Estimates from a network trained on simulations for known or invented materials

ML-r2SCAN+rVV10 run on Sr2IrO4 in P-31m finished: longitudinal sound speed = 5.0 km/s
ML-r²SCAN run on cubic AlAgTi6 in #200 finished: longitudinal sound speed = 6.2 km/s
ML-r2SCAN+rVV10 run on tetragonal SnCuSb2 in #122 finished: longitudinal sound speed = 3.4 km/s
ML-r2SCAN+rVV10 run on Cr4GeTe3 in Cmmm finished: longitudinal sound speed = 4.0 km/s
ML-r2SCAN+rVV10 run on tetragonal SnCaLa2N in #123 finished: longitudinal sound speed = 4.8 km/s
ML-r2SCAN+rVV10 run on La5Sc5Ge2Sb3 in P-1 finished: longitudinal sound speed = 4.4 km/s
ML-r²SCAN run on monoclinic Sc2K3SiPS8 in #5 finished: longitudinal sound speed = 4.7 km/s
ML-r²SCAN run on rhombohedral Ag9La2Ba in #166 finished: longitudinal sound speed = 3.3 km/s
ML-r2SCAN+U run on rhombohedral Co3As3O8 in #166 finished: longitudinal sound speed = 5.2 km/s
ML-r²SCAN run on Y2RuCu3Ga4 in P-4m2 finished: longitudinal sound speed = 5.0 km/s
ML-r2SCAN+U run on Ca2ScAlO5 in Ima2 finished: longitudinal sound speed = 8.3 km/s
ML-r²SCAN run on Sr2Al10Ni2PdPt in Imm2 finished: longitudinal sound speed = 5.7 km/s
ML-r²SCAN run on rhombohedral Sc2GeSe in #166 finished: longitudinal sound speed = 5.5 km/s
ML-r²SCAN run on hexagonal Zr6Al6Er in #191 finished: longitudinal sound speed = 6.1 km/s
ML-r²SCAN run on orthorhombic ScAg2F6 in #58 finished: longitudinal sound speed = 3.1 km/s
ML-r²SCAN run on orthorhombic Ta8Mg3SiO25 in #44 finished: longitudinal sound speed = 6.6 km/s
ML-r²SCAN run on tetragonal CdTaTl in #129 finished: longitudinal sound speed = 2.8 km/s
ML-r²SCAN run on tetragonal AgCu2La2 in #127 finished: longitudinal sound speed = 3.3 km/s
ML-r2SCAN+rVV10 run on rhombohedral Sc3MnSe8 in #166 finished: longitudinal sound speed = 3.3 km/s
ML-r2SCAN+rVV10 run on monoclinic C6H10DyF3O11P2 in #15 finished: longitudinal sound speed = 4.0 km/s
ML-r²SCAN run on tetragonal RhCe8 in #139 finished: longitudinal sound speed = 2.9 km/s
ML-r²SCAN run on TiNbAlP in P-6m2 finished: longitudinal sound speed = 7.0 km/s
ML-r2SCAN+rVV10 run on rhombohedral NpY3Rb4S8 in #166 finished: longitudinal sound speed = 4.6 km/s
ML-r²SCAN run on orthorhombic Ir2PtMo in #40 finished: longitudinal sound speed = 5.3 km/s